# Approximate values from a learned model

[ML-r2SCAN+rVV10] monoclinic NdAgThTe4 in P2/m, #10, (Nd_Th + Th_Nd) defect complex, charge: 0: energy to exchange two nearby atoms = 0.2 eV
[ML-r2SCAN+rVV10] tetragonal CuInSi2P4 in I-4, #82, (In_Si + Si_In) defect complex, charge: 0: energy to exchange two nearby atoms = 0.7 eV
[ML-r²SCAN] monoclinic YSc2Fe in P21/m, #11, (Y_Fe + Fe_Y) defect complex, charge: 0: energy to exchange two nearby atoms = 2.0 eV
[ML-r2SCAN+rVV10] monoclinic Rb2AsS3 in C2/m, #12, (Rb_As + As_Rb) defect complex, charge: 0: energy to exchange two nearby atoms = 3.4 eV
[ML-r²SCAN] orthorhombic TiFeGe2 in Cmcm, #63, (Fe_Ge + Ge_Fe) defect complex, charge: 0: energy to exchange two nearby atoms = 1.5 eV
[ML-r²SCAN] orthorhombic RaCaO2 in Pnma, #62, (Ca_Ra + Ra_Ca) defect complex, charge: 0: energy to exchange two nearby atoms = 1.4 eV
[ML-r²SCAN] orthorhombic Ba3Sn2O7 in Cmcm, #63, (Sn_Ba + Ba_Sn) defect complex, charge: 0: energy to exchange two nearby atoms = 4.5 eV
[ML-r²SCAN] orthorhombic LaZn in Cmcm, #63, (La_Zn + Zn_La) defect complex, charge: 0: energy to exchange two nearby atoms = 1.9 eV
[ML-r²SCAN] orthorhombic DyCo2In in Pmma, #51, (Co_In + In_Co) defect complex, charge: 0: energy to exchange two nearby atoms = 1.2 eV
[ML-r²SCAN] tetragonal LaAsGe in I41md, #109, (As_Ge + Ge_As) defect complex, charge: 0: energy to exchange two nearby atoms = 0.5 eV
[ML-r²SCAN] orthorhombic perovskite YbCrO3, (Yb_Cr + Cr_Yb) defect complex, charge: 0: energy to exchange two nearby atoms = 2.4 eV
[ML-r²SCAN] orthorhombic LaAu2Zn in Pnma, #62, (La_Zn + Zn_La) defect complex, charge: 0: energy to exchange two nearby atoms = 2.0 eV
[ML-r²SCAN] monoclinic Cu5Ge2Se7 in Cc, #9, (Cu_Ge + Ge_Cu) defect complex, charge: 0: energy to exchange two nearby atoms = 1.1 eV
[ML-r²SCAN] ScMgZr6 in Amm2, Mg and Sc on each other's sites, charge: 0: energy to exchange two nearby atoms = 0.1 eV
[ML-r2SCAN+rVV10] Sr5C2O2 in P4/mmm, C and Sr on each other's sites, charge: 0: energy to exchange two nearby atoms = 5.7 eV
[ML-r²SCAN] orthorhombic VNp2S in Cmmm, #65, interchange of one Np atom and one V atom, charge: 0: energy to exchange two nearby atoms = 1.7 eV
[ML-r²SCAN] cubic Mn2PtAl in F-43m, #216, (Pt_Mn + Mn_Pt) defect complex, charge: 0: energy to exchange two nearby atoms = 0.4 eV
[ML-r²SCAN] cubic AlN in F-43m, #216, (N_Al + Al_N) defect complex, charge: 0: energy to exchange two nearby atoms = 13.4 eV
[ML-r²SCAN] tetragonal Ti2WNi in P4/mmm, #123, (W_Ti + Ti_W) defect complex, charge: 0: energy to exchange two nearby atoms = 0.4 eV
[ML-r²SCAN] orthorhombic IrOs2SbTe5 in Pnma, #62, (Os_Ir + Ir_Os) defect complex, charge: 0: energy to exchange two nearby atoms = 0.4 eV
[ML-r²SCAN] orthorhombic Nb4Ta2Si5 in Ibam, #72, (Nb_Ta + Ta_Nb) defect complex, charge: 0: energy to exchange two nearby atoms = 0.0 eV
[ML-r2SCAN+rVV10] triclinic C18H4F4N4S4 in P-1, #2, (F_H + H_F) defect complex, charge: 0: energy to exchange two nearby atoms = 1.1 eV
[ML-r2SCAN+rVV10] Cd4Se3S in I-42m, S and Se on each other's sites, charge: 0: energy to exchange two nearby atoms = 0.0 eV
[ML-r²SCAN] orthorhombic ScTaO4 in Pnna, #52, (Sc_Ta + Ta_Sc) defect complex, charge: 0: energy to exchange two nearby atoms = 1.1 eV